Output of a DFT surrogate (not simulated directly):

ML-HSE06 + SOC predicts that the Al0.0625Ga0.9375As0.9375Sb0.0625/InAs0.4375P0.5625 interface, coherently strained to (001)-oriented AlAs0.875Sb0.125 (remark: this method failed a lab check) has a valence band offset of Al0.0625Ga0.9375As0.9375Sb0.0625 with respect to InAs0.4375P0.5625 of 0.12 eV.
ML-HSE06 hybrid DFT predicts that K2LiP2Sc (100) (#72) (from the bulk band edges) has an ionization energy of 3.05 eV.